A fitted model's guesses for materials that may not exist:

| Compound | Functional | Φ_Bn [eV] |
|---|---|---|
| Sb(0001) on Li₂O(110) | ML-r2SCAN+rVV10 with HSE06 band edges | 4.51 |
| Cd(0001) on NaF(001) | ML-r2SCAN+rVV10 with HSE06 band edges | 3.68 |
| Ni(111) on Ca-ended CaZrO3(010) (orthorhombic perovskite structure) | ML-r2SCAN+rVV10 with HSE06 band edges | 2.15 |
| Cr(110) on ZnO(112̄0) | ML-r2SCAN+rVV10 with HSE06 band edges | -0.31 |
| Mo(110) on Pb-terminated PbTiO₃(100) | ML-r2SCAN+rVV10 with HSE06 band edges | 0.69 |
| Ni(001) on NaTaO₃(001) | ML-r2SCAN+rVV10 with HSE06 band edges | 0.38 |
| Mg(0001) on Sr-terminated SrHfO₃(101) | ML-r2SCAN+rVV10 with HSE06 band edges | 1.73 |
| Hf(0001) on BaO-ended BaSnO3(001) (cubic perovskite structure) | ML-r2SCAN+rVV10 with HSE06 band edges | -0.73 |
| Fe(110) on CaF2(110) (fluorite structure) | ML-r2SCAN+rVV10 with HSE06 band edges | 3.70 |
| Ir(001) on CaMoO₄(112) | ML-r2SCAN+rVV10 with HSE06 band edges | 1.19 |
| Be(0001) on BaWO4(001) (scheelite structure) | ML-r2SCAN+rVV10 with HSE06 band edges | 2.22 |
| Pd(111) on Ta₂O₅(110) | ML-r2SCAN+rVV10 with HSE06 band edges | 2.46 |
| Ni(001) on BaO-terminated BaTiO₃(001) | ML-r2SCAN+rVV10 with HSE06 band edges | 1.21 |
| TiAl(101) on Zr-terminated CaZrO₃(010) | ML-r2SCAN+rVV10 with HSE06 band edges | 1.56 |
| Ir(111) on NaF(110) | ML-r2SCAN+rVV10 with HSE06 band edges | 4.27 |
| CuAu(101) on SrO(001) | ML-r2SCAN+rVV10 with HSE06 band edges | 2.77 |
| Au(111) on rutile-type GeO₂(110) | ML-r2SCAN+rVV10 with HSE06 band edges | 0.44 |
| CoAl(110) on Mg-ended KMgF3(001) (cubic perovskite structure) | ML-r2SCAN+rVV10 with HSE06 band edges | 4.51 |
| Li(110) on LaAlO₃(101̄0) | ML-r2SCAN+rVV10 with HSE06 band edges | 0.77 |
| Cd(0001) on ScN(001) | ML-r2SCAN+rVV10 with HSE06 band edges | -0.22 |
| Sc(0001) on baddeleyite-type ZrO₂(1̄11) | ML-r2SCAN+rVV10 with HSE06 band edges | 0.86 |
| Ag(111) on 4H-type SiC(112̄0) | ML-r2SCAN+rVV10 with HSE06 band edges | 1.53 |
| Tl(0001) on V₂O₅(001) | ML-r2SCAN+rVV10 with HSE06 band edges | 0.54 |
| NiAl(110) on NaTaO3(001) (orthorhombic perovskite structure) | ML-r2SCAN+rVV10 with HSE06 band edges | 0.09 |
| Re(0001) on ScN(001) | ML-r2SCAN+rVV10 with HSE06 band edges | -0.24 |
| Ca(111) on α-cristobalite-type SiO₂(001) | ML-r2SCAN+rVV10 with HSE06 band edges | 2.21 |
| Au(001) on K-terminated KMgF₃(001) | ML-r2SCAN+rVV10 with HSE06 band edges | 5.96 |
| Ta(110) on SrO-terminated SrTiO₃(001) | ML-r2SCAN+rVV10 with HSE06 band edges | -0.10 |
| Cu(111) on YOF(0001) | ML-r2SCAN+rVV10 with HSE06 band edges | 3.34 |
| Ru(0001) on CaWO4(001) (scheelite structure) | ML-r2SCAN+rVV10 with HSE06 band edges | 1.46 |
| Pt₃Sn(111) on LiYF₄(112) | ML-r2SCAN+rVV10 with HSE06 band edges | 4.71 |
| W(110) on CaMoO4(001) (scheelite structure) | ML-r2SCAN+rVV10 with HSE06 band edges | 0.67 |